ML estimates for known or invented materials (not first-principles results):

| Crystal | Space group | System | Theory | Remark | Result |
|---|---|---|---|---|---|
| Ba2ZrO4(001) [I4/mmm] covered by antimony trisulfide (100) [Pnma] | - | - | ML-r²SCAN+rVV10 with HSE06 band edges | - | ΔEv (Sb2S3 relative to Ba2ZrO4) 0.04 eV |
| CaHf4Cu7O14 | P-1 | neutral O vacancy, O-rich | ML-r²SCAN | - | formation energy 3.78 eV |
| CdGeN2 | I-42d, tetragonal | substitutional O on the N site (O(N)) | ML-HSE06 | further charges may be stable | (0/+1) donor level above the valence band 2.03 eV |
| LaN4PSi | I-4, tetragonal | - | ML-HSE06 | - | estimated band-gap energy 4.75 eV |